> what's the room-temperature ML-estimated atomic volume of MgPH6NO5?
8.8 Å³ per atom
> what's the room-temperature ML-estimated energy gap of Na3ZnB1.25Y3.75O10?
4.0 electron volts
> what's the room-temperature ML-estimated energy gap of Cs3In2SbTe6?
1.4 electron volts
> what's the room-temperature ML-estimated atomic volume of KLaHgC6N6?
21 Å³ per atom
> what's the room-temperature ML-estimated energy gap of P1 CdAg2SnS3Se?
1.7 electron volts
> what's the room-temperature ML-estimated dielectric constant of Eu2CdS3O13?
9.1
> what's the room-temperature ML-estimated highest zone-center phonon frequency of cesium cadmium triiodide [P6_3/mmc]?
194 cm-1
> what's the room-temperature ML-estimated energy gap of Ca4Ge2O7(OH)2?
4.9 electron volts
> what's the room-temperature ML-estimated lattice parameter a of intermetallic LuMo2 (Fd-3m)?
7.8 ångströms
> what's the room-temperature ML-estimated formation energy of Ce5Si3?
-0.75 eV/atom
> what's the room-temperature ML-estimated Debye temperature of InPt2?
266 K
> what's the room-temperature ML-estimated melting point of intermetallic AuZr?
1900 K